To the reader: each result here is what a machine-learned model estimates the named functional would give, not a calculation or measurement. Some random noise has been added.

Evaluating the interfacial dopant segregation energy for an interface between Au (fcc) and Si(110) containing Be substituting for Si (remark: an idealized interface) with ML-r2SCAN gives -1.5 eV.
Using ML-r2SCAN, we find that the relaxed film-substrate work of separation for Bi(0001) on Ti2N(111) (anti-rutile structure) with O at an areal density of 2.3 nm^-2 trapped beneath the film (remark: not checked against measurements) is 0.55 J/m².
The pair binding strength (energy by which the neutral pair lies below its separate neutral constituents) that ML-HSE06 assigns to interstitial Ag as a nearest neighbour of an extra Mn atom between lattice sites in SiGe is 0.6 eV.
Turning to Al on the Si sublattice at the buried interface of SrSi-covered Si(110) (remark: an idealized interface), the ML-r2SCAN best-site segregation energy amounts to about -1.9 eV.
The ML-HSE06 number for the interstitial-to-cluster binding energy of the Ni_i defect trapped by a monovacancy with one S substituted in its first shell in Ge (remark: all defects neutral) is about 2.97 eV.
For the interfacial dopant segregation energy of the W_i defect in the interfacial region of Hf (hcp)/Si(110) (remark: an idealized interface), ML-r2SCAN yields -3.79 eV.
